Surrogate-model predictions

film of Zr5Te4(100) on monoclinic MoO2(100) / ML-predicted r2SCAN+rVV10 / work of separation: 0.87 J/m²
Pm-3m NdB6(111) on Pm-3m CsCl(110) / ML-predicted r2SCAN+rVV10 (remark: this method failed a lab check: work of separation) / work of separation: 0.38 J/m²
Pm-3m ZrRu(110) on Pbcn W2C(010) / ML-predicted r2SCAN+rVV10 / work of separation: 4.63 J/m²
Hf(0001) on NiSi(011) (MnP structure) / ML-predicted r2SCAN+rVV10 (remark: this method has passed no lab check, and failed one on pairs that react) / work of separation: 4.25 J/m²
film of Rb2Se(110) on cubic ZnS(110) / ML-predicted r2SCAN+rVV10 / work of separation: 0.6 J/m²
Ru(0001) on MoB(110) (α-MoB structure) / ML-predicted r2SCAN+rVV10 (remark: this method has passed no lab check, and failed one on pairs that react) / work of separation: 4.7 J/m²
film of Pd2B(101) on Rh2O3(100) / ML-predicted r2SCAN+rVV10 (remark: this method failed a lab check: work of separation) / work of separation: 2.63 J/m²
P-3m1 TiTe2(0001) on Pm-3m LuPd(110) / ML-predicted r2SCAN+rVV10 / work of separation: 1.69 J/m²
film of monoclinic BiVO4(11-1) on Ca2V2O7(001) / ML-predicted r2SCAN+rVV10 / work of separation: 0.64 J/m²
film of Ta(110) on YbPd(110) / ML-predicted r2SCAN+rVV10 / work of separation: 3.36 J/m²
film of TiAl(101) on VIr3(110) / ML-predicted r2SCAN+rVV10 / work of separation: 5.09 J/m²
film of OsAl2(001) on K2PdCl4(001) / ML-predicted r2SCAN+rVV10 / work of separation: 1.8 J/m²
film of Ag(100) on In6S7(001) / ML-predicted r2SCAN+rVV10 (remark: this method failed a lab check: work of separation) / work of separation: 0.95 J/m²
film of ZnTe(111)A on Au2O3(110) / ML-predicted r2SCAN+rVV10 / work of separation: 2.24 J/m²
film of Pd(100) on rhombohedral InSe(0001) / ML-predicted r2SCAN+rVV10 (remark: this method failed a lab check: work of separation) / work of separation: 1.29 J/m²
film of Tc(10-11) on ScGe(111) / ML-predicted r2SCAN+rVV10 / work of separation: 3.7 J/m²